Approximate values from a learned model for materials that may not exist:

Crystal; Symmetry; Method; Result
orthorhombic IrWY; Imma, orthorhombic; ML-r2SCAN; reflectance (550 nm) 56.8 %
rhombohedral Ti3CrS6; R-3, rhombohedral; ML-r2SCAN; daylight through a 10 nm film 49.0 %
K5Eu4C4O16F; I-4; ML-r2SCAN; vibrational free energy (298 K) 42 meV/atom
tetragonal Bi2RhO4Br; P4/mmm, tetragonal; ML-r2SCAN; reflectance below the gap 0.204